Task: estimate the ML-r2SCAN+rVV10 result for Au(001) on Ti-ended Ti5Si3(0001) (Mn5Si3 structure) (remark: this method failed a lab check).
Answer: separation work 3.50 J m-2

Task: estimate the ML-r2SCAN result for orthorhombic BiTaO4 (#60) (remark: without LO-TO splitting).
Answer: highest-frequency Γ mode without LO–TO splitting 844 cm⁻¹

Task: estimate the ML-r2SCAN+rVV10 result for Pd(001) bonded to Mo2N(101) (remark: this method failed a lab check).
Answer: separation work 3.67 J m-2

Q: What does ML-r2SCAN+rVV10 give for monoclinic Ba6InN (#12)?
A: The bulk modulus B is 12.6 GPa.

Task: estimate the ML-r2SCAN result for MgSiTeO5 (P-1) (at 300 K).
Answer: lattice thermal conductivity without isotope scattering 4.8 W/m-K

Task: estimate the ML-r2SCAN result for amorphous silicon magnesium tantalum oxynitride (Si0.43Mg0.42Ta0.15O1.123N0.355) (remark: a learned potential made the glass).
Answer: formation energy per atom -2.44 eV atom⁻¹

Task: estimate the ML-r2SCAN result for a-Sn0.5Zn0.26Ge0.17Ti0.07O1.74 (remark: a learned potential made the glass).
Answer: zero-frequency dielectric constant 14.0

Task: estimate the ML-r2SCAN result for rhombohedral Ag6SnF12 (#148).
Answer: bulk modulus B 59 GPa